Surrogate-model predictions

MnIr (110)/LiBr (110) / ML-estimated r²SCAN+rVV10 (remark: this method failed a lab check: work of separation) / work of separation W_sep: 0.79 J m⁻²
YB4 (100)/InP (111)A / ML-estimated r²SCAN+rVV10 (remark: this method failed a lab check: work of separation) / work of separation W_sep: 2.23 J m⁻²
InSe (0001) [P-6m2]/Ar (111) / ML-estimated r²SCAN+rVV10 / work of separation W_sep: 0.13 J m⁻²
Ti2GaC (0001)/TiTe2 (0001) / ML-estimated r²SCAN+rVV10 / work of separation W_sep: 2.41 J m⁻²
Cmc21 BaZnF4(110) on Cmcm CsCuO(110) / ML-estimated r²SCAN+rVV10 / work of separation W_sep: 0.66 J m⁻²
P63/mmc Cr2AlC(10-10) on I4/mmm VNi3(101) / ML-estimated r²SCAN+rVV10 / work of separation W_sep: 3.88 J m⁻²
PdCoO2 (01-15)/KMgF3 (100) / ML-estimated r²SCAN+rVV10 (remark: this method failed a lab check: work of separation) / work of separation W_sep: 0.89 J m⁻²
SrSn2As2 (0001)/CuSbS2 (001) / ML-estimated r²SCAN+rVV10 (remark: this method failed a lab check: work of separation) / work of separation W_sep: 0.5 J m⁻²
Ta3N5 (110)–Hf (0001) interface / ML-estimated r²SCAN+rVV10 (remark: this method failed its lab check) / work of separation W_sep: 3.23 J m⁻²
Fm-3m MgSe(100) on R-3m NaRhO2(0001) / ML-estimated r²SCAN+rVV10 / work of separation W_sep: 0.61 J m⁻²
bixbyite-type In2O3 (110)–V (110) interface / ML-estimated r²SCAN+rVV10 (remark: this method failed a lab check: a work of adhesion's change between two substrates) / work of separation W_sep: 4.13 J m⁻²
cubic ZnS (100)/CaI2 (0001) / ML-estimated r²SCAN+rVV10 / work of separation W_sep: 0.22 J m⁻²